Estimated by a model fitted to DFT

Compound; Method; Ideal work of separation [J m-2]
film of orthorhombic PtGe2 (110) on bcc Na (100); ML-estimated r²SCAN+rVV10; 1.4
film of hexagonal LaGa2 (0001) on orthorhombic Ru2Si (010); ML-estimated r²SCAN+rVV10; 3.1
film of hcp Tl (10-11) on cubic CoSi (111); ML-estimated r²SCAN+rVV10; 2
film of orthorhombic Zr3AlN (021) on tetragonal Zr9S2 (101); ML-estimated r²SCAN+rVV10; 3.8